Surrogate-model predictions

{"formula": "sodium bromide (100)/lithium zinc phosphide (110) junction", "xc": "surrogate r²SCAN+rVV10", "work of separation per unit area [J/m2]": 0.3}
{"formula": "iridium monosilicide (011)/nickel monoboride (010) junction", "xc": "surrogate r²SCAN+rVV10", "work of separation per unit area [J/m2]": 2.8}
{"formula": "I41/amd Sn(101) on P63/mmc Hf(10-10)", "xc": "surrogate r²SCAN+rVV10", "work of separation per unit area [J/m2]": 2.9}
{"formula": "Ta2Ni(110)/RbNdSe2(10-14) junction", "xc": "surrogate r²SCAN+rVV10", "remark": "this method failed a lab check: work of separation", "work of separation per unit area [J/m2]": 1.8}